Estimates only: a machine-learned model predicted what each named method would give, and no value below is a calculation or measurement. Some random noise has been added.

The ML-predicted HSE06 result for the pairing energy (isolated neutral defects minus neutral pair, positive if bound) of substitutional F on the O site adjacent to an interstitial Na atom in polar orthorhombic HfO2 is about 0.5 eV.
Entry for the defect in Ge made by adding interstitial Ti to a vacant site bordered by three Zn in substitutional positions: ML-predicted HSE06 capture energy (drop in energy on adding one neutral interstitial to the neutral cluster) = 1.8 eV.
The segregation energy (minimum dopant energy over interface sites minus its energy within the semiconductor) obtained with ML-predicted r2SCAN for the Fe interstitial at the junction of TiSi2 and SiGe(110) (remark: an idealized interface) is -2.4 eV.
Next is an extra Zr atom between lattice sites at the interface between Sr and Ge(001) (remark: an idealized interface), where ML-predicted r2SCAN puts the bulk-to-interface segregation energy at about -1.9 eV.
Note that the ML-predicted HSE06 neutral complex binding energy for the 1NN complex of the vanadium adatom with Ag at a site normally held by Mo in monolayer MoSe2 is about 3.2 eV.
Note on Au at an interstitial site attached to a dopant-vacancy complex of composition Mg4V in Ge (Fd-3m): trapping energy (energy released when the neutral cluster binds one more neutral interstitial) with ML-predicted HSE06 is 4.0 eV.
ML-predicted HSE06 | the Cr_i defect in the first coordination shell of the Cu_Si substitutional defect in silicon (remark: all defects neutral) | defect-defect binding energy | about 2.5 eV
The ML-predicted HSE06 value of the neutral-state binding energy for an extra Pd atom between lattice sites paired with Zn substituting for Sc at nearest-neighbour distance in bixbyite Sc2O3 is 5.0 eV.
The segregation energy (final minus initial energy as the dopant leaves the semiconductor interior for the best interface site) that ML-predicted r2SCAN assigns to substitutional Sb on the Si site at the interface of amorphous SiO2 on SiGe3(001) (remark: an idealized interface; a learned potential made the glass) is about -0.33 eV.
We report the ML-predicted HSE06 pair stabilization energy (energy saved by combining two neutral defects into a neutral complex) for the nearest-neighbour pair of an extra Co atom between lattice sites and a single Ru interstitial in zinc-blende InP as 1.58 eV.
Using ML-predicted r2SCAN+rVV10, we find that the work of separation (relaxed separated slabs minus the joined interface, per unit area, with the impurity on its preferred side) for Pt(111) on baddeleyite-type ZrO2(001) with 6.5 Zr atoms per square nanometre trapped beneath the film (remark: this method failed a lab check: a work of adhesion's change between two substrates) is 2.5 J/m².
Going by ML-predicted r2SCAN+rVV10, the separation energy per unit area (after relaxation, impurity kept on the side that minimizes the energy) for Au(001) deposited over 13.7 O atoms per square nanometre on rock salt-type TiN(001) (remark: this method has passed no lab check, and failed one on pairs that react) should be 0.4 J/m².
